- ML GaSe in contact with ZrN (100): ML-r2SCAN+rVV10 with HSE06 band edges (remark: this method failed a lab check) electron barrier 0.47 eV
- interface between crystalline HfW and amorphous Al$_{2}$O$_{3}$, interfacial oxygen 4.5 nm⁻²: ML-r2SCAN meta-GGA (remark: a learned potential made the glass; this method failed a lab check) effective work function 3.91 eV
- double-layer ThTeS: ML-r2SCAN+rVV10 (remark: this method failed a lab check) work of separation 0.308 J/m²
- junction between In$_{x}$Ga$_{1-x}$P (x = 0.5) and Al$_{0.9375}$Ga$_{0.0625}$As$_{0.6875}$P$_{0.3125}$ on a (001) GaAs substrate: ML-HSE06 + spin-orbit coupling (remark: this method failed a lab check) hole barrier from the first layer into the second 0.15 eV
- Y$_{2}$C/InGaAs$_{2}$ (001) interface: ML-r2SCAN meta-GGA interface energy -2.07 J/m²
- non-crystalline 42.4HfO$_{2}$–40ZrO$_{2}$–17.6Lu$_{2}$O$_{3}$ (mol%): ML-r2SCAN+rVV10 (remark: a learned potential made the glass) density 8.05 g/cm³
- Nb$_{3}$Ag$_{2}$Ni in Cmmm: ML-r2SCAN meta-GGA plasma frequency 5.08 eV
- Ta$_{3}$Nb$_{2}$VAg$_{18}$S$_{24}$ in P$\bar{4}$m2, evaluated at temperature T = 300 K: ML-r2SCAN meta-GGA isotopically pure lattice thermal conductivity 1.01 W/(m K)